Formula	Theory	Interface energy E_int [J/m²]
VNi3 on In2AsP(001)	ML-r²SCAN	0.57
CaAg in contact with AlGaSb2(001)	ML-r²SCAN	-1.01
Ti5Si3 in contact with c-BN(110)	ML-r²SCAN	3.11
TiIr3 in contact with 6H-SiC(0001)	ML-r²SCAN	1.25